ML estimates for materials that may not exist

compound	space group	system	theory	remark	result
KLiTl4V2Cl12	R-3	-	ML-r2SCAN+U+rVV10	-	conduction-band effective mass 11.8 m₀
Pm-3m KNiF3(100) on Fm-3m BaTe(100)	-	-	ML-r2SCAN+rVV10 with HSE06 band edges	-	valence band offset ΔEv (positive if lower in BaTe) -3.54 eV
Sr14ZrZn7Ga22Pd6Au28	P4mm	-	ML-r2SCAN	-	ΔHf -0.62 eV per atom
Ia-3 Dy2O3 (110) with a Fm-3m Rb2Te (110) overlayer	-	-	ML-r2SCAN+rVV10 with HSE06 band edges	4f levels left out	valence band offset ΔEv (positive if lower in Dy2O3) 1.76 eV
TiSnO4	I4_1md	N_O center	ML-HSE06	further charges may be stable	(0/+) CTL above the VBM 0.51 eV
P4/mmm K2PtCl4(111) on Aem2 Bi2TeO5(100)	-	-	ML-r2SCAN+rVV10 with HSE06 band edges	-	valence band offset ΔEv (positive if lower in Bi2TeO5) -0.24 eV
P42/mnm TaO2(110) on P63/mmc MoSe2(0001), fit 2	-	-	ML-r2SCAN+rVV10	this method failed a lab check	interfacial work of separation 0.42 J/m2
stack of two Nb2PdS6 monolayers	-	-	ML-r2SCAN+rVV10	this method failed a lab check	work of adhesion 0.350 J/m2
ordered Ga0.875Al0.125P	F-43m	-	ML-r2SCAN+rVV10	-	average linear thermal expansion coefficient at 300 K 4.8 ppm/°C
BaScO(AsO4)	P2_1/c	(110) face, from the bulk band edges	ML-r2SCAN	-	VBM depth below vacuum 6.88 eV
PbMo6O8	R-3	(10-11) face	ML-RPBE	-	DFT-RPBE adsorption energy E_ads of O 0.47 eV
MgZn3Pd3P4	P-6m2	-	ML-r2SCAN	-	Drude plasma energy ħΩ_p 3.86 eV
Ba2Ge3O8	R-3m	-	ML-DD-RSH-CAM with spin-orbit coupling	-	estimated band gap 5.73 eV
Al3Sc (111) coating on WC-terminated W2C (110)	-	-	ML-r2SCAN+rVV10	this method failed a lab check	interfacial work of separation 3.63 J/m2
Rh2CuTl	Fm-3m	-	ML-PBEsol with spin–orbit coupling	-	electrical resistivity at 300 K 14.1 uOhm cm
ScPd on AlSb(001)	-	-	ML-r2SCAN	-	interface energy E_int 0.27 J/m2
Pt2HgBi	P-6m2	(21-30) surface	ML-r2SCAN+rVV10	-	E_surf 1.03 J/m2
BaNdGaO4	P2_12_12_1	H_i center, under the most favorable growth conditions for the defect	ML-r2SCAN with HSE06 band edges	further charges may be stable	midgap formation energy 0.87 eV
Sr	R-3m	Si as a dilute alloying solute	ML-r2SCAN+rVV10	-	dissolution energy from the elemental solute -0.24 eV
MgP2	Pna2_1	Ti_P center	an ML model of the study of a defect (r2SCAN, against HSE06's band edges)	further charges may be stable	formation energy of the defect with the Fermi level at mid-gap, under growth conditions that favour it 3.95 eV
Na2CdTe	Fm-3m	(210) face	ML-r2SCAN+rVV10	-	E_surf 0.38 J/m2
BaCaMgP2	Cmmm	(131) surface	ML-r2SCAN+rVV10	-	VBM depth below vacuum 3.52 eV
Hg2Zn3O5	C2	(51-1) surface	ML-r2SCAN+rVV10	-	VBM depth below vacuum 5.89 eV
Ge2HfO6	P42/mnm	temperature: 300	ML-r2SCAN	-	average LTC at 300 K excluding isotope scattering, from r2SCAN Boltzmann transport calculations 11.7 W m⁻¹ K⁻¹
Ca2YTaO6	P2_1/c	Mn_Ta center	ML-r2SCAN with HSE06 band edges	further charges may be stable	(0/+) CTL above the VBM 1.08 eV
LaY5Cu4	P4/mmm	-	ML-r2SCAN	-	Drude plasma energy ħΩ_p 3.75 eV
amorphous Ag43Lu57	-	-	ML-r2SCAN with HSE06's shift	a learned potential made the glass; this method failed a lab check	estimated Tauc band gap 2.33 eV
amorphous ZrO2/MgPd interface	-	-	ML-r2SCAN	a learned potential made the glass	work per unit area to separate the interface without relaxation 1.87 J/m2
amorphous Al2O3/crystalline Au3Cu interface, with 4.5 O/nm² at the interface	-	-	ML-r2SCAN	a learned potential made the glass	work per unit area to separate the interface without relaxation 2.08 J/m2
Ba2MnMoO6	P2_1/c	-	ML-r2SCAN+U and HSE06	-	static dielectric constant ε0 36.4
PtCoOAl	F-43m	-	ML-r2SCAN	-	Drude plasma energy ħΩ_p 3.67 eV
I-4 Cu2ZnSnS4 (100) with a R-3m BaSiF6 (11-20) overlayer, coincidence cell 2	-	-	ML-r2SCAN+rVV10 with HSE06 band edges	-	valence band offset ΔEv (positive if lower in Cu2ZnSnS4) -4.36 eV